Learned estimates of DFT results for possibly hypothetical materials:

[ML-r²SCAN] CuNiNb2 (#99): formation enthalpy = 0.0 eV atom⁻¹